* R-3c GaF3(01-12) on Fm-3m Pt(111): ML-r2SCAN+rVV10 (remark: this method failed a lab check) work of separation 0.69 J/m²
* monoclinic HfSe3(101) on cubic KCl(100): ML-r2SCAN+rVV10 (remark: this method failed a lab check) work of separation 0.20 J/m²
* wurtzite-kesterite Ag2ZnSiS4(010) on cubic Mg2Si(111): ML-r2SCAN+rVV10 (remark: this method failed a lab check) work of separation 0.70 J/m²
* cubic AgCl(100) on distorted antiperovskite Ca3AsN(100): ML-r2SCAN+rVV10 (remark: this method failed a lab check) work of separation 1.49 J/m²
* tetragonal MnGa(110) on trigonal Ac2O3(01-11): ML-r2SCAN+rVV10 (remark: this method failed a lab check) work of separation 1.05 J/m²
* CsCl-type YAg(111) on trigonal MgO2H2(0001): ML-r2SCAN+rVV10 (remark: this method failed a lab check) work of separation 0.82 J/m²
* rhombohedral As(0001) on oP10-CrB4(001): ML-r2SCAN+rVV10 (remark: this method failed a lab check) work of separation 1.54 J/m²
* hexagonal Ti2InN(10-10) on TiO2(110) [P42/mnm], coincidence cell 2: ML-r2SCAN+rVV10 (remark: this method failed a lab check) work of separation 1.24 J/m²
* orthorhombic PtGe(011) on orthorhombic BiVO4(010): ML-r2SCAN+rVV10 (remark: this method failed a lab check) work of separation 0.61 J/m²
* cubic Sr3SnO(100) on rhombohedral double perovskite Ba2BiSbO6(10-14): ML-r2SCAN+rVV10 (remark: this method failed a lab check) work of separation 1.69 J/m²
* 3C-Ag(111) on trigonal CaMg2Sb2(0001): ML-r2SCAN+rVV10 (remark: this method failed a lab check) work of separation 1.15 J/m²
* orthorhombic BaI2(001) on tetragonal MoO2(100), coincidence cell 2: ML-r2SCAN+rVV10 (remark: this method failed a lab check) work of separation 0.38 J/m²
* orthorhombic CaNb2O4(100) on tetragonal Sr3Ti2O7(001): ML-r2SCAN+rVV10 (remark: this method failed a lab check) work of separation 1.02 J/m²
* cubic MgAl2O4(100) on cubic ZnAl2O4(100): ML-r2SCAN+rVV10 (remark: this method failed a lab check) work of separation 6.13 J/m²
* tetragonal Sn(100) on rhombohedral CdCl2(0001): ML-r2SCAN+rVV10 (remark: this method failed a lab check) work of separation 0.24 J/m²
* 3C-Ag(100) on tetragonal TiGa3(112): ML-r2SCAN+rVV10 (remark: this method failed a lab check) work of separation 2.13 J/m²
* 3C-Ag(111) on monoclinic V2O5(001): ML-r2SCAN+rVV10 (remark: this method failed a lab check) work of separation 0.96 J/m²
* FeSi-type PdGa(100) on cubic AgCl(100): ML-r2SCAN+rVV10 (remark: this method failed a lab check) work of separation 1.06 J/m²
* tetragonal Ba2Nb5O9(001) on yellow TlI(111): ML-r2SCAN+rVV10 (remark: this method failed a lab check) work of separation 0.68 J/m²
* L12 Ni3Si(111) on tetragonal Nb5Si3(110): ML-r2SCAN+rVV10 (remark: this method failed a lab check) work of separation 4.45 J/m²
* Im-3m Na(111) on Pnma LaYO3(110): ML-r2SCAN+rVV10 (remark: this method failed a lab check) work of separation 0.71 J/m²
* Fm-3m NbN(100) on P2/c GdTaO4(001): ML-r2SCAN+rVV10 (remark: this method failed a lab check) work of separation 1.56 J/m²
* cubic ZrO2(110) on tetragonal SnO2(100), coincidence cell 3: ML-r2SCAN+rVV10 (remark: this method failed a lab check) work of separation 1.51 J/m²
* orthorhombic Ta3S2(010) on orthorhombic Pd2B(101): ML-r2SCAN+rVV10 (remark: this method failed a lab check) work of separation 0.92 J/m²
* P4/nmm CaHI(001) on Pnma LaGaO3(100): ML-r2SCAN+rVV10 (remark: this method failed a lab check) work of separation 0.32 J/m²
* tetragonal BaMoO4(101) on antifluorite K2S(111): ML-r2SCAN+rVV10 (remark: this method failed a lab check) work of separation 0.58 J/m²
* face-centered cubic Pt(111) on rhombohedral InSe(0001): ML-r2SCAN+rVV10 (remark: this method failed a lab check) work of separation 0.93 J/m²
* R-3m RbSmSe2(10-14) on P63/mmc WSe2(0001): ML-r2SCAN+rVV10 (remark: this method failed a lab check) work of separation 0.32 J/m²
* pyrochlore Lu2Sn2O7(110) on orthorhombic AlInN2(100) [wurtzite (11-20)]: ML-r2SCAN+rVV10 (remark: this method failed a lab check) work of separation 1.55 J/m²
* cubic GaAs(110) on face-centered cubic Rh(111), coincidence cell 2: ML-r2SCAN+rVV10 (remark: this method failed a lab check) work of separation 2.69 J/m²
* hexagonal Mg(0001) on rhombohedral GeSb2Te4(0001): ML-r2SCAN+rVV10 (remark: this method failed a lab check) work of separation 0.52 J/m²
* tetragonal AlGaAs2(112) [zincblende (110)] on orthorhombic SrBi2Ta2O9(110): ML-r2SCAN+rVV10 (remark: this method failed a lab check) work of separation 1.27 J/m²